Surrogate-model predictions

film of TiCoSb(110) on XeF₄(102̄)
functional: estimated r2SCAN+rVV10
work of separation: 4 J/m²

film of NbSb₂(001) on Hf₂Si(211)
functional: estimated r2SCAN+rVV10
work of separation: 3.2 J/m²